The numbers that follow are not calculations or measurements: all are machine-learned estimates of what the specified method would give. Some random noise has been added.

As for interstitial Nb sitting between the Sc film and the Ge(111) surface (remark: an idealized interface), the segregation energy per atom (most stable interface position minus a position inside the semiconductor) with ML-estimated r2SCAN comes out at about -3.67 eV.
The ML-estimated HSE06 total binding energy (energy released on assembling the neutral cluster from isolated neutral defects) for a cluster of three Al and one Be substituted next to a vacancy in diamond-cubic Ge (Fd-3m) is 2.0 eV.
If ML-estimated HSE06 is used for Ba on Ge's site next to interstitial Na in zinc-blende SiGe (F-43m, an ordered alloy), the resulting complex binding energy (energy cost of separating the pair) for neutral pair from neutral constituents is 2.00 eV.
ML-estimated HSE06 binding energy for neutral defects (> 0 is attractive) for the complex formed by an interstitial C atom and an interstitial Mo atom (Cᵢ–Moᵢ) in hexagonal boron nitride: about 4.18 eV.
For a pair made of bismuth at the hafnium position and phosphorus at the hafnium position (BiHf–PHf) in monoclinic hafnium(IV) oxide (P2₁/c, monoclinic), the pair binding energy for neutral pair from neutral constituents (energy cost of separating the pair) at the ML-estimated HSE06 level of theory is 2.4 eV.
For a system consisting of a Cd–Fe defect pair (CdBe–FeBe) in bromellite (beryllium oxide), the ML-estimated HSE06 pair binding energy (positive = bound) for neutral defects is 1.23 eV.
For reference, the ML-estimated HSE06 Eb for neutral defects (energy cost of separating the pair) for a Ni dopant on a Hf site complexed with a S dopant on an O site in orthorhombic HfO2 (Pca21) is 2.2 eV.
ML-estimated HSE06 predicts the binding energy (positive if they attract) (between neutral defects) for the complex formed by a copper interstitial defect and a substitutional ruthenium impurity (Cu$_\text{i}$–Ru$_\text{Ge}$) in diamond-cubic germanium to be about 1.5 eV.
